Output of a DFT surrogate for possibly hypothetical materials (not simulated directly).

[an ML model of a learned potential] silicon magnesium oxynitride glass (Mg/(Si+Mg) = 0.1, N/(N+O) = 0.1): ρ_mass = 2.36 g/cm3
[ML-r2SCAN+rVV10] monoclinic MoO2(010)/GdInO3(10-10) (remark: this method failed a lab check): interfacial work of separation = 1.43 J/m²
[ML-r²SCAN] Mg2Ag5Ga5 in C2/m, (112) surface: WF = 4.24 eV
[ML-r2SCAN+rVV10 with HSE06 band edges] Co(0001) contact to 1L h-BN (remark: this method failed a lab check): Schottky barrier to the conduction band = 2.11 eV
[ML-r2SCAN+rVV10] TlBi3S5 in P21/c, (12-1) surface: E_surf = 0.40 J/m²
[ML-r²SCAN] Ti5VRu4 in P4/mmm, (102) surface: E_surf = 2.78 J/m²
[ML-r²SCAN] thallium iridate in Fd-3m: modulus of rigidity (G) = 87 GPa
[ML-r2SCAN+rVV10] amorphous In57Co18Nb14Ga11 oxide (remark: a learned potential made the glass): per-atom formation energy = -2.02 eV/atom
[ML-r²SCAN] ordered YAuGe0.5Si0.5 in P3m1: intraband plasma frequency = 1.95 eV
[ML-HSE06+SOC] In0.25Ga0.75As/Al0.0625Ga0.9375As0.625P0.375 on In0.25Al0.75As(001) (remark: this method failed a lab check): electron barrier from In0.25Ga0.75As into Al0.0625Ga0.9375As0.625P0.375 = 0.43 eV
[ML-r2SCAN+rVV10 with HSE06 band edges] WSi2(101)/InGaN2(010) [wurtzite (10-10)] interface (remark: this method failed a lab check): Schottky barrier to the conduction band = -0.17 eV
[ML-r2SCAN+U] ScMnW2Se8 in P2, neutral Se vacancy, Se-rich: energy of formation = 1.88 eV
[ML-r2SCAN with HSE06 band edges] Ca/AlGaN2(0001) metal-semiconductor junction (remark: this method failed a lab check): Schottky barrier to the conduction band = 0.92 eV
[ML-r²SCAN] SmCuSn in Pnma, neutral Cu vacancy, Cu-rich: energy of formation = 0.55 eV
[ML-r²SCAN] KZr4Se8 in P21, (001) surface: E_surf = 0.12 J/m²
[ML-r²SCAN] ErAuAs2 (102) surface in P4/nmm: E_ad of Cl using r²SCAN = -1.91 eV